Surrogate-model predictions

formula  method  work per unit area to separate the interface into two free surfaces [J/m2]
tetragonal Ti$_5$Se$_4$(110) on a tetragonal Ta$_3$B$_2$(100) substrate  surrogate r2SCAN+rVV10  2.2
C2/m NbSb2(001) on P42/mnm MoO2(100)  surrogate r2SCAN+rVV10  2.4